Within ML-r²SCAN, the SbSi–a-HfO2 interface (remark: a learned potential made the glass; this method failed a lab check) is found to have a metal gate effective work function of 4.07 eV.
the ZnV–a-ZrO2 interface was studied in ML-r²SCAN (remark: a learned potential made the glass; this method failed a lab check), where its metal gate effective work function equals 3.93 eV.
Ga3Y on amorphous SiO2 was studied in ML-r²SCAN (remark: a learned potential made the glass; this method failed a lab check), where its metal gate effective work function equals 3.74 eV.
Within ML-r²SCAN, the ZnRe–a-ZrO2 interface (remark: a learned potential made the glass; this method failed a lab check) is found to have a metal gate effective work function of 3.91 eV.
Within ML-r²SCAN, the La3Ti–a-HfSiO4 interface (remark: a learned potential made the glass; this method failed a lab check) is found to have a metal gate effective work function of 3.68 eV.
Within ML-r²SCAN, CuCr on amorphous ZrO2 (remark: a learned potential made the glass; this method failed a lab check) is found to have a metal gate effective work function of 4.03 eV.
the largely disordered NiV–a-Al2O3 interface, with 4.5 interfacial O atoms per nm² was studied in ML-r²SCAN (remark: a learned potential made the glass; this method failed a lab check), where its metal gate effective work function equals 4.45 eV.
Within ML-r²SCAN, the crystalline Ti3NbN4–a-Al2O3 interface, with 4.5 interfacial O atoms per nm² (remark: a learned potential made the glass; this method failed a lab check) is found to have a metal gate effective work function of 5.31 eV.
the Bi3W–a-HfSiO4 interface was studied in ML-r²SCAN (remark: a learned potential made the glass; this method failed a lab check), where its metal gate effective work function equals 4.38 eV.
the AlY–a-HfO2 interface, with 7 interfacial O atoms per nm² was studied in ML-r²SCAN (remark: a learned potential made the glass; this method failed a lab check), where its metal gate effective work function equals 3.34 eV.
Within ML-r²SCAN, the BeSi3–a-HfO2 interface (remark: a learned potential made the glass; this method failed a lab check) is found to have a metal gate effective work function of 3.55 eV.
Co3Os on amorphous HfO2 with 7 O/nm² between them was studied in ML-r²SCAN (remark: a learned potential made the glass; this method failed a lab check), where its metal gate effective work function equals 5.20 eV.
the Mo3Al–a-HfSiO4 interface was studied in ML-r²SCAN (remark: a learned potential made the glass; this method failed a lab check), where its metal gate effective work function equals 4.08 eV.
Within ML-r²SCAN, Au3Sr on amorphous Al2O3 (remark: a learned potential made the glass; this method failed a lab check) is found to have a metal gate effective work function of 3.59 eV.
Within ML-r²SCAN, the TiNb–a-SiO2 interface (remark: a learned potential made the glass; this method failed a lab check) is found to have a metal gate effective work function of 3.88 eV.
Within ML-r²SCAN, the crystalline Ti3ZrN4–a-SiO2 interface (remark: a learned potential made the glass; this method failed a lab check) is found to have a metal gate effective work function of 3.35 eV.
the largely disordered LaRu–a-Al2O3 interface was studied in ML-r²SCAN (remark: a learned potential made the glass; this method failed a lab check), where its metal gate effective work function equals 3.19 eV.
the IrY–a-ZrO2 interface was studied in ML-r²SCAN (remark: a learned potential made the glass; this method failed a lab check), where its metal gate effective work function equals 3.62 eV.
Within ML-r²SCAN, the Pt3Tc–a-Al2O3 interface, with 7 interfacial O atoms per nm² (remark: a learned potential made the glass; this method failed a lab check) is found to have a metal gate effective work function of 6.40 eV.
the crystalline Hf3AlN4–a-HfSiO4 interface was studied in ML-r²SCAN (remark: a learned potential made the glass; this method failed a lab check), where its metal gate effective work function equals 4.59 eV.
Within ML-r²SCAN, the ZnCd–a-HfO2 interface (remark: a learned potential made the glass; this method failed a lab check) is found to have a metal gate effective work function of 3.76 eV.
Within ML-r²SCAN, the crystalline Ag3TaC4–a-HfO2 interface (remark: a learned potential made the glass; this method failed a lab check) is found to have a metal gate effective work function of 4.13 eV.
the Pt3Tc–a-Al2O3 interface was studied in ML-r²SCAN (remark: a learned potential made the glass; this method failed a lab check), where its metal gate effective work function equals 5.12 eV.
Within ML-r²SCAN, the Sc3Ni–a-HfO2 interface (remark: a learned potential made the glass; this method failed a lab check) is found to have a metal gate effective work function of 3.34 eV.